Compound	Theory	Valence offset (film less substrate) [eV]
Cmc21 Y3GaO6(110) on Fm-3m Be2C(111)	ML-r2SCAN+rVV10 with HSE06 band edges	-3.84